The following values are all machine-learning estimates of the named functional's results, rather than calculations or measurements. Some random noise has been added.

For reference, the estimated r2SCAN meta-GGA segregation energy (best interface site versus semiconductor bulk, negative values favour pile-up) for Re (hcp) on SiGe (110) with the bismuth-on-Si substitution at the interface (remark: an idealized interface) is -1.4 eV.
Next is substitutional sulfur where NbCr2 (relaxed from COD 1524739) meets Si (100) (remark: an idealized interface), where estimated r2SCAN meta-GGA puts the interface segregation energy (referenced to the dopant inside the semiconductor, negative if the best interface site attracts it) at -2.6 eV.
Estimated r2SCAN meta-GGA | the aluminum interstitial at the Si (100) face beneath a layer of a-HfSiO4 (remark: an idealized interface; a learned potential made the glass) | dopant segregation energy (positive if the dopant prefers the semiconductor interior to every interface site) | -2.37 eV
The estimated HSE06 hybrid DFT number for the E_b (neutral pair from neutral constituents, positive means attraction) of the Cl_N-O_i associate in hexagonal boron nitride is 7.7 eV.
Note that the estimated HSE06 hybrid DFT binding energy Eb (positive = bound) for neutral defects for the Mg_Ga–Co_i complex in wurtzite GaN (No. 186) is 3.6 eV.
The estimated r2SCAN+rVV10 result for the relaxed work of adhesion of Cu (001) on ZrO2-terminated BaZrO3 (001) with 3.4 atoms/nm² of carbon between them (remark: this method failed a lab check: a work of adhesion's change between two substrates) is 1.1 J m⁻².
